{"formula": "amorphous Al0.58Ta0.42Ox", "xc": "ML-r2SCAN+rVV10", "remark": "a learned potential made the glass", "mean coordination of the cations": 5.04}
{"formula": "amorphous SiZrOx (Si:Zr = 72:28)", "xc": "ML-r2SCAN+rVV10", "remark": "a learned potential made the glass", "mean coordination of the cations": 4.41}